Estimated by a model fitted to DFT

Crystal & Space group & System & Method & Remark & Result \\
\hline
3C-SiC & F-43m & Ge on Si's site next to Sr on C's site & estimated HSE & - & binding energy (positive if they attract) (between neutral defects) 0.32 eV \\
sapphire (alumina) & - & Ca substituting for Al neighboring Fe substituting for Al & ML-predicted HSE & shallow levels aren't counted & transition level above valence band (+1/0) 0.97 eV \\
Ge (germanium) & - & substitutional S neighboring a native Ge interstitial & surrogate HSE & - & binding energy (positive if they attract) (S_Ge(0) + Ge_i(+2) → S_Ge–Ge_i(+2)) 1.98 eV \\
zincblende zinc sulfide & #216 & Ga substituting for Zn neighboring Nb substituting for Zn & estimated HSE & - & binding energy (positive if they attract) (Fermi level at mid-gap) -0.3 eV \\
quartz (silica) & #154 & Sc substituting for Si neighboring H in an interstitial position & ML-estimated HSE & - & binding energy (positive if they attract) (Fermi level at the conduction band's bottom) -0.54 eV \\
rhombohedral lanthanum aluminate & #167 & Cu substituting for La neighboring S substituting for O & estimated HSE & - & binding energy (positive if they attract) (Cu_La(-1) + S_O(0) → Cu_La–S_O(-1)) 1.46 eV \\
diamond cubic Si & Fd-3m & Bi on Si's site next to interstitial Li & surrogate HSE & shallow levels aren't counted & transition level above valence band (+1/0) 0.94 eV \\
sinoite (disilicon dinitride oxide) & - & N-on-O antisite defect neighboring Ti substituting for Si & estimated HSE & - & binding energy (positive if they attract) (N_O(+1) + Ti_Si(0) → N_O–Ti_Si(+1)) 0.18 eV \\
bixbyite indium oxide & #206 & N substituting for O neighboring vanadium in an interstitial position & ML-predicted HSE & shallow levels aren't counted & transition level below conduction band (+4/+2) 2.02 eV \\
h-BN & P63/mmc & C on N's site next to Hf on B's site & ML-estimated HSE & shallow levels aren't counted & transition level above valence band (+1/0) 0.81 eV \\
beta-Ga2O3 & C2/m & As on Ga's site next to Te on O's site & surrogate HSE & shallow levels aren't counted & transition level below conduction band (+6/+4) 3.78 eV \\
hafnon (hafnium silicate) & - & Nb substituting for Hf neighboring Mn in an interstitial position & estimated HSE & - & binding energy (positive if they attract) (Nb_Hf(-1) + Mn_i(0) → Nb_Hf–Mn_i(-1)) 1.03 eV \\
monoclinic hafnium oxide & #14 & K substituting for Hf neighboring W substituting for Hf & ML-estimated HSE & - & binding energy (positive if they attract) (K_Hf(-3) + W_Hf(+1) → K_Hf–W_Hf(-2)) 1.07 eV \\
diamond-cubic carbon & #227 & migration of the Bi$_{C}$–V$_{C}$ pair, q=-2 & ML-estimated HSE & - & migration barrier 9.82 eV \\
MgO (magnesium oxide) & - & Cl substituting for O neighboring C in an interstitial position & ML-HSE & shallow levels aren't counted & transition level above valence band (+1/0) 4.15 eV \\
2H-molybdenum disulfide & #194 & Mn in an interstitial position neighboring Ni in an interstitial position & ML-HSE & shallow levels aren't counted & transition level above valence band (+3/+2) 0.03 eV \\